Estimates, from a fitted model

# ML-estimated Debye temperature θ_D [kelvin]; ML-estimated heat of formation [eV atom⁻¹]
SrC2(AlO4)2 (Pnma) = 480, -2.7
Fe2Cu0.49Ni0.51O4 = 500, -1.5
Ta3BO9 = 420, -3.0
Se3Tl5 = 99, -0.32
SmAl2Ni2C = 410, -0.58
O3Ir = 430, -0.60
Ni6Co6C = 430, 0.00
Ca2SmSnO6 = 480, -3.1
La3Bi = 170, -0.67
CoFe6 = 440, -0.02
YRhW6S11 = 300, -0.9
CuTiO3 = 450, -2.3
LaSb12Pd4 = 220, -0.44
Na0.6Fe0.2Co0.8O2 = 410, -1.5
Nb0.8Mo0.2 = 290, -0.06
Zr2Ni0.86Fe0.14 = 220, -0.34